Crystal, Symmetry, System, Theory, Ionization potential [eV]
BaSb2Se4, Cc, "(001) surface, from the bulk band edges", ML-hybrid DFT (HSE06), 5.28
YAs2(12-1), "P2_1/c, No. 14", from the bulk band edges, ML-r2SCAN+rVV10, 4.31